# Learned estimates of DFT results for materials that may not exist (not calculations)

* Ca4Ag3Au2 in #164: ML-DFT (r2SCAN) minimum plasma frequency 3.8 eV
* YBe8 in #140: ML-DFT (r2SCAN) minimum plasma frequency 4.4 eV
* CaCo2Sn3 in Cmcm: ML-DFT (r2SCAN) minimum plasma frequency 2.0 eV
* PdNbPt6 in #12: ML-DFT (r2SCAN) minimum plasma frequency 3.4 eV
* Na3La4Te8 in #12: ML-r2SCAN+rVV10 minimum plasma frequency 1.1 eV
* Hf2MoFe5B2 in #127: ML-DFT (r2SCAN) minimum plasma frequency 1.0 eV
* Sc2Mg2Fe in #162: ML-DFT (r2SCAN) minimum plasma frequency 2.5 eV
* HfAs2 in #140: ML-DFT (r2SCAN) minimum plasma frequency 1.9 eV
* Ba3Sr2LaTe6 in #12: ML-r2SCAN+rVV10 minimum plasma frequency 2.1 eV
* Fe2Zn2Sn in #71: ML-DFT (r2SCAN) minimum plasma frequency 3.2 eV
* SrCa3Co in #62: ML-DFT (r2SCAN) minimum plasma frequency 1.5 eV
* YCo2Al3 in Imma: ML-DFT (r2SCAN) minimum plasma frequency 2.4 eV
* Th2NbN in #166: ML-DFT (r2SCAN) minimum plasma frequency 3.9 eV
* BaNi4In6 in #121: ML-DFT (r2SCAN) minimum plasma frequency 1.7 eV
* Sr2Au7Ag in #157: ML-DFT (r2SCAN) minimum plasma frequency 3.8 eV
* Ca3La4As4 in #71: ML-DFT (r2SCAN) minimum plasma frequency 1.1 eV
* CoPtSnS6 in #157: ML-r2SCAN+U minimum plasma frequency 1.2 eV
* ScAgZnIn2 in I4mm: ML-DFT (r2SCAN) minimum plasma frequency 3.8 eV
* TaNb2Al in #123: ML-DFT (r2SCAN) minimum plasma frequency 3.5 eV
* Y2Pd4Pt2B in I4/mmm: ML-DFT (r2SCAN) minimum plasma frequency 2.8 eV
* In3Al3Ta in #176: ML-DFT (r2SCAN) minimum plasma frequency 3.7 eV
* TlNi6As4 in #187: ML-DFT (r2SCAN) minimum plasma frequency 3.2 eV
* Ba2SrZn6 in #191: ML-DFT (r2SCAN) minimum plasma frequency 3.9 eV
* La2Cu7Mn3 in #10: ML-DFT (r2SCAN) minimum plasma frequency 2.3 eV